Estimated by a model fitted to DFT

monoclinic HfO2, complex of scandium replacing a hafnium atom and a Si_Hf substitution by ML-predicted HSE06 (remark: shallow levels aren't counted) -> +1/0 ionization level above the VBM 0.5 eV